{"formula": "cubic AuZn(100)/hexagonal CuScO₂(112̄0)", "xc": "ML-r2SCAN+rVV10", "remark": "this method failed a lab check", "work of separation per unit area [J/m^2]": 1.41}